Values estimated by a neural network for materials that may not exist (not first-principles results):

Co₈Mn₄Si₃B in Pm3̄m, #221, (100) facet by ML-r²SCAN → surface energy 2.43 J/m2
MgTe in F4̄3m, #216, (110) facet by ML-r2SCAN+rVV10 → ionization potential 6.11 eV
Ba2B2O5 in P-1 by ML-r²SCAN (remark: without LO-TO splitting) → highest zone-center phonon 1424 cm-1
Al0.125Ga0.875As0.1875Sb0.8125/GaAs0.5625Sb0.4375 on GaAs(001) by ML-HSE06 + SOC (remark: this method failed a lab check) → electron barrier from the first layer into the second -0.05 eV
β-Al₀.₇₅In₀.₅Ga₀.₇₅O₃/β-(InₓGa₁₋ₓ)₂O₃ (x = 0.125) heterostructure (substrate: β-Al₀.₂₅Ga₁.₇₅O₃(010)) by an ML model of a dielectric-dependent hybrid + SOC (remark: this method failed a lab check) → electron barrier from the first layer into the second -0.18 eV
Zn₄Ru₉Ba in I4/mcm, #140 by ML-r²SCAN → resistivity at 300 K 79 μΩ cm
GaNi₄Ge₃ in Cm, #8 by ML-r²SCAN → plasma frequency 4.98 eV
GaAs0.375P0.625/Al0.875Ga0.125As0.75Sb0.25 on GaAs0.5625P0.4375(110) by ML-HSE06 + SOC (remark: this method failed a lab check) → hole barrier from the first layer into the second -0.41 eV
Al₀.₀₆₂₅Ga₀.₉₃₇₅As₀.₅P₀.₃₇₅Sb₀.₁₂₅/AlAs heterostructure (substrate: Si₀.₇₅Ge₀.₂₅(001)) by ML-HSE06 + SOC (remark: this method failed a lab check) → hole barrier from the first layer into the second 0.60 eV
Lu₀.₇₂Hf₀.₂₈O₁.₆₄ glass by ML-r²SCAN (remark: a learned potential made the glass) → static dielectric constant 16.3
amorphous Si72Ti17Ta11 oxynitride with 6% N by an ML model of a learned potential → density 2.96 g/cm³
β-AlₓIn₁₋ₓGaO₃ (x = 0.75)/β-(AlₓGa₁₋ₓ)₂O₃ (x = 0.25) heterostructure (substrate: β-Ga₂O₃(010)) by an ML model of a dielectric-dependent hybrid + SOC (remark: this method failed a lab check) → hole barrier from the first layer into the second -0.06 eV